Surrogate-model predictions

With ML-predicted HSE06, we obtain for a complex of K at a site normally held by Si and substitutional N on the O site at nearest-neighbour separation in hafnon, HfSiO4 (remark: shallow levels aren't counted) a ε(-3/-4) referenced to the valence band edge of 4.77 eV.